Formula; Space group; Functional; Remark; Result
WSSe monolayer (S side down)/Fe(110) interface; -; ML-r2SCAN+rVV10; -; unrelaxed work of separation W_sep 1.40 J m-2
(010)-oriented CrMoSe2S2 surface; #26; ML-r2SCAN+rVV10; -; surface energy σ 0.41 J m-2
V3Ge on a BeTe(110) substrate; -; ML-DFT (r2SCAN); -; specific interfacial energy 1.25 J m-2
interface of Sn0.125Si0.875 with Zn0.3125Hg0.6875S on Ge(110); -; ML-HSE06+SOC; this method failed a lab check; conduction band offset Ec(Hg0.6875Zn0.3125S) − Ec(Si0.875Sn0.125) -0.66 eV